A fitted model's guesses for real and hypothetical materials (not calculations)

## fergusonite PrNbO₄(010) on fcc Cu(100), fit 3
ML-r2SCAN+rVV10 results
remark: this method failed a lab check
ideal work of separation (W_sep): 1.1 J/m^2

## Fm-3m BaTe(100) on C2/m Gd3BiO3(20-1), fit 2
ML-r2SCAN+rVV10 results
remark: this method failed a lab check
ideal work of separation (W_sep): 0.7 J/m^2

## cubic MgTe₂(100) on tetragonal CuInS₂(110)
ML-r2SCAN+rVV10 results
remark: this method failed a lab check
ideal work of separation (W_sep): 0.5 J/m^2

## Pm-3m LaMg(111) on R3m GeTe(11-20)
ML-r2SCAN+rVV10 results
remark: this method failed a lab check
ideal work of separation (W_sep): 2.5 J/m^2

## orthorhombic YGe(111) on hexagonal BaNiO₃(11-20)
ML-r2SCAN+rVV10 results
remark: this method failed a lab check
ideal work of separation (W_sep): 2.9 J/m^2

## Fm-3m PbTe(100) on Pnma SrH2(011)
ML-r2SCAN+rVV10 results
remark: this method failed a lab check
ideal work of separation (W_sep): 0.6 J/m^2

## monoclinic Te₂O₅(001) on rhombohedral MoS₂(0001)
ML-r2SCAN+rVV10 results
remark: this method failed a lab check
ideal work of separation (W_sep): 0.3 J/m^2

## hexagonal WC(11-20) on rhombohedral B₆P(0001)
ML-r2SCAN+rVV10 results
remark: this method failed a lab check
ideal work of separation (W_sep): 4.6 J/m^2

## orthorhombic Ag₅SbS₄(010) on monoclinic Ir₄Si₅(001)
ML-r2SCAN+rVV10 results
remark: this method failed a lab check
ideal work of separation (W_sep): 1.7 J/m^2

## c-BN(100) on rhombohedral ZnTiO₃(0001)
ML-r2SCAN+rVV10 results
remark: this method failed a lab check
ideal work of separation (W_sep): 2.0 J/m^2

## Im-3m K(100) on F-43m BN(110)
ML-r2SCAN+rVV10 results
remark: this method failed a lab check
ideal work of separation (W_sep): 0.5 J/m^2

## F-43m CuBr(100) on I-4 Cu2ZnSnS4(100)
ML-r2SCAN+rVV10 results
remark: this method failed a lab check
ideal work of separation (W_sep): 1.1 J/m^2

## trigonal TiTe₂(0001) on orthorhombic Rh₂O₃(100)
ML-r2SCAN+rVV10 results
remark: this method failed a lab check
ideal work of separation (W_sep): 1.1 J/m^2

## tetragonal Sr₄P₂O(101) on hexagonal MoS₂(0001)
ML-r2SCAN+rVV10 results
remark: this method failed a lab check
ideal work of separation (W_sep): 0.6 J/m^2

## tetragonal Na₂HgO₂(001) on hexagonal MoS₂(0001)
ML-r2SCAN+rVV10 results
remark: this method failed a lab check
ideal work of separation (W_sep): 0.3 J/m^2

## I4/mcm Ta2Si(211) on Pmc21 AlGaN2(100) [wurtzite (11-20)]
ML-r2SCAN+rVV10 results
remark: this method failed a lab check
ideal work of separation (W_sep): 2.7 J/m^2

## tetragonal Y₂BiO₂(001) on cubic PbSe(110)
ML-r2SCAN+rVV10 results
remark: this method failed a lab check
ideal work of separation (W_sep): 1.9 J/m^2

## orthorhombic YF₃(010) on cubic GaSb(100)
ML-r2SCAN+rVV10 results
remark: this method failed a lab check
ideal work of separation (W_sep): 0.3 J/m^2

## cubic HfO₂(111) on tetragonal Ca₄Sb₂O(001)
ML-r2SCAN+rVV10 results
remark: this method failed a lab check
ideal work of separation (W_sep): 0.7 J/m^2

## tetragonal ZrO₂(001) on trigonal Mg₄Ta₂O₉(0001)
ML-r2SCAN+rVV10 results
remark: this method failed a lab check
ideal work of separation (W_sep): 0.8 J/m^2

## hexagonal Tb(10-10) on trigonal PtS₂(0001)
ML-r2SCAN+rVV10 results
remark: this method failed a lab check
ideal work of separation (W_sep): 3.0 J/m^2

## orthorhombic TiGe₂(111) on tetragonal BaTe₂(112)
ML-r2SCAN+rVV10 results
remark: this method failed a lab check
ideal work of separation (W_sep): 0.8 J/m^2

## Fm-3m ThN(100) on P63/mmc Ti(0001)
ML-r2SCAN+rVV10 results
remark: this method failed a lab check
ideal work of separation (W_sep): 2.9 J/m^2

## pyrite-type PdSb₂(110) on cubic MoN(100), fit 2
ML-r2SCAN+rVV10 results
remark: this method failed a lab check
ideal work of separation (W_sep): 1.5 J/m^2

## orthorhombic InVO₄(011) on tetragonal Sr₄P₂O(001)
ML-r2SCAN+rVV10 results
remark: this method failed a lab check
ideal work of separation (W_sep): 1.3 J/m^2

## hexagonal Dy(0001) on hexagonal Pt₂Ge(11-21)
ML-r2SCAN+rVV10 results
remark: this method failed a lab check
ideal work of separation (W_sep): 4.2 J/m^2

## tetragonal ZrO₂(101) on hexagonal Ti(0001)
ML-r2SCAN+rVV10 results
remark: this method failed a lab check
ideal work of separation (W_sep): 3.2 J/m^2

## R-3m Ti8C5(01-12) on F-43m CuCl(100)
ML-r2SCAN+rVV10 results
remark: this method failed a lab check
ideal work of separation (W_sep): 2.3 J/m^2

## P-31m Ta2N(11-2-1) on F-43m GaP(110)
ML-r2SCAN+rVV10 results
remark: this method failed a lab check
ideal work of separation (W_sep): 2.4 J/m^2

## orthorhombic CaTiO₃(001) on tetragonal AlInAs₂(100) [zincblende (110)]
ML-r2SCAN+rVV10 results
remark: this method failed a lab check
ideal work of separation (W_sep): 1.5 J/m^2

## orthorhombic SrH₂(100) on monoclinic TaON(100)
ML-r2SCAN+rVV10 results
remark: this method failed a lab check
ideal work of separation (W_sep): 1.7 J/m^2

## cubic CdSe(110) on TiO₂(100) (P4₂/mnm), fit 2
ML-r2SCAN+rVV10 results
remark: this method failed a lab check
ideal work of separation (W_sep): 0.3 J/m^2